Approximate values from a learned model for materials that may not exist (not calculations).

Calculations on the (100) surface of K3NbS4 (I-43m) with ML-r²SCAN+rVV10 yield an ionization energy of 5.33 eV. With ML-r²SCAN, we obtain for a (111) slab of CsGe₃As₃ (Pnma, #62) an ionization energy of 3.77 eV. With ML-r²SCAN+rVV10, we obtain for a (100) slab of Ca₄P₂Te (Fd3̄m, #227) an ionization energy of 4.25 eV. Calculations on a (111) slab of Mg₃MoO₄(SO₄)₂ (I4₁/amd, #141) with ML-r²SCAN yield an ionization energy of 7.69 eV.